Surrogate-model predictions for real and hypothetical materials (not calculations)

ML-DFT-HSE06 run on As13 Be6 Ge3 Na3 Si15 (R32, #155), (10-11) facet, from the bulk band edges finished: VBM depth below vacuum = 4.69 eV
ML-DFT-r2SCAN run on La3 Ru1 S6 (R-3, #148), (10-11) facet, from the bulk band edges finished: VBM depth below vacuum = 4.86 eV